Estimates for ideal, clean interfaces

InTe(111)/LuMg(111) was studied in estimated r2SCAN+rVV10, where its work of separation equals 2.74 J/m².